Properties predicted by machine learning for possibly hypothetical materials

Calculations on LiCoMn3O8 (P213, #198) with ML-DFT-HSE06 yield a R (below Eg) of 0.17.
Calculations on Sr2PdTiO6 (P21/c) with ML-DFT-r2SCAN yield a hydrostatic pressure coefficient of the energy gap of 16 meV/GPa.